A fitted model's guesses for possibly hypothetical materials (not simulated directly)

KMnF3(100) [Pm-3m]/Pb2ZrTiO6(110) [I4mm] [perovskite (100)] stack by ML-r2SCAN+rVV10 with HSE06 band edges => conduction offset (film less substrate) 1.44 eV